Machine-learning estimates, not calculations

Task: estimate the estimated HSE result for a W-on-Hf substitution paired with a Mg-on-Hf substitution in o-hafnium oxide (Pca2₁).
Answer: binding energy (positive if they attract) (Mg_Hf(+1) + W_Hf(+2) → Mg_Hf–W_Hf(+3)) 0.18 eV